ML estimates for known or invented materials (not simulated directly).

[ML-HSE06] (100)-oriented H4 P8 Si1 surface in I4_1/a, No. 88, from the bulk band edges: ionization potential = 5.9 eV
[ML-HSE06] (100)-oriented Fe1 O6 Sb1 Zr1 surface in P4_2nm, No. 102, from the bulk band edges: ionization potential = 8.9 eV
[ML-HSE06] (100)-oriented Ca1 O6 Te1 Ti1 surface in Pna2_1, No. 33, from the bulk band edges: ionization potential = 8.4 eV
[ML-HSE06] (30-1)-oriented Dy3 S6 Y1 surface in P2_1/m, No. 11, from the bulk band edges (remark: 4f levels left out): ionization potential = 6.7 eV
[ML-r²SCAN] HfZrO4 (hafnium zirconate) in I4_1/a, No. 88, (114) surface plane, from the bulk band edges: ionization potential = 7.9 eV
[ML-HSE06] (11-1)-oriented Cu1 F1 O4 Rb1 S1 surface in C2/c, No. 15, from the bulk band edges: ionization potential = 7.7 eV
[ML-r²SCAN] (101)-oriented Ba1 O3 Zn2 surface in Cmmm, No. 65, from the bulk band edges: ionization potential = 4.2 eV
[ML-r²SCAN+rVV10] WMoSe4 in Cmm2, (010) surface, from the bulk band edges: ionization potential = 5.1 eV
[ML-r²SCAN] K3In2RhO6 in C2/m, (010) surface, from the bulk band edges: ionization potential = 3.3 eV
[ML-r²SCAN] (100)-oriented Hf1 O4 Sr2 surface in I4/mmm, No. 139, from the bulk band edges: ionization potential = 4.5 eV
[ML-HSE06] (010)-oriented Na2MnU2(C2O4)6·4H2O surface in P-1, No. 2, from the bulk band edges: ionization potential = 6.6 eV
[ML-HSE06] (10-1)-oriented Co2 F8 Hg1 Mg1 surface in P2/m, No. 10, from the bulk band edges: ionization potential = 7.8 eV
[ML-r²SCAN+rVV10] Ba3Te2S in Immm, (001) surface, from the bulk band edges: ionization potential = 4.4 eV
[ML-r²SCAN] (120)-oriented Mg2 O1 S1 surface in Pmmn, No. 59, from the bulk band edges: ionization potential = 5.3 eV
[ML-HSE06] Al4Te3 in Pnnm, (010) surface, from the bulk band edges: ionization potential = 4.7 eV
[ML-r²SCAN+U] (201)-oriented Hf1 Mo1 O4 surface in C2/m, No. 12, from the bulk band edges: ionization potential = 6.2 eV